Crystal  Functional  Remark  n-type Schottky barrier [eV]
Ag(100) [Fm-3m]/La2O2Te(103) [I4/mmm] interface  ML-r²SCAN+rVV10 with HSE06 band edges  this method failed a lab check  1.4
Pbcn Mo2C(010) on P63/mmc WS2(0001)  ML-r²SCAN+rVV10 with HSE06 band edges  this method failed a lab check  0.6
Au(100) [Fm-3m]/BaSe3(001) [P-421m] interface  ML-r²SCAN+rVV10 with HSE06 band edges  this method failed a lab check  0.5
Ti5Se4(100) [I4/m]/AgIn5Se8(001) [P-42m] interface  ML-r²SCAN+rVV10 with HSE06 band edges  this method failed a lab check  0.0